Estimated by a model fitted to DFT

Crystal & System & Theory & Fixed-charge binding energy for Y_Hf(-1) + v_Hf(-2) → Y_Hf–v_Hf(-3) [eV] \\
\hline
monoclinic HfO2 & substitutional Y on the Hf sublattice paired with a missing Hf atom & estimated HSE06 & 0.09 \\